Rough figures, taken from calculations and perturbed at random

approximate HSE06 run on monoclinic Ga2O3, Ge_Ga-Ti_Ga complex finished: binding energy associated with Ge_Ga(+1) + Ti_Ga(0) → Ge_Ga–Ti_Ga(+1) = -0.21 eV
approximate r2SCAN run on Al2O3 (space group C2/m), -1 state of mobile interstitial N, θ-phase finished: rate-limiting migration barrier (along [0 1 0]) = 0.53 eV